Machine-learning estimates, not calculations

surrogate r2SCAN run on SiC (space group F-43m), vacancy-mediated Sr_C (V_C partner) [+2], 3C finished: rate-limiting migration barrier = 5.35 eV
ML-estimated HSE06 run on rhombohedral LiTaO3, Co on interstitial sites in charge state 0 finished: migration enthalpy = 0.76 eV
ML-predicted r2SCAN run on TaC, Zr_C bound to a nearest-neighbour C vacancy, rock-salt finished: migration barrier = 4.04 eV
estimated r2SCAN run on HfO2 (space group P21/c), W on interstitial sites, q = +6, monoclinic finished: long-range migration barrier = 2.43 eV
ML-estimated HSE06 run on GeO2 (space group P42/mnm), Al_i with charge +1, rutile finished: migration barrier = 1.55 eV
ML-estimated r2SCAN run on TiC (space group Fm-3m), Zr on the C site paired with a C vacancy, rock-salt finished: migration energy = 5.27 eV
estimated r2SCAN run on GaP, vacancy-mediated As_P (V_P partner) with charge +1, zinc-blende finished: migration barrier = 2.78 eV
ML-predicted r2SCAN run on Au (space group Fm-3m), vacancy-assisted Ag on Au sites (with V_Au), fcc finished: migration barrier = 0.78 eV
ML-predicted r2SCAN run on Al2O3 (space group C2/m), Br(i), q = +3, θ-phase finished: migration energy = 1.09 eV
ML-r2SCAN run on CoSi2, Si-site Pt with an adjacent Si vacancy, fluorite-type finished: diffusion barrier = 2.02 eV
ML-r2SCAN run on SiO2 (space group P3221), H atom at an interstitial site, q = +1, α-quartz finished: migration barrier = 0.47 eV
ML-predicted r2SCAN run on CaF2, +1 state of Au in interstitial configuration, fluorite-type finished: migration enthalpy = 1.25 eV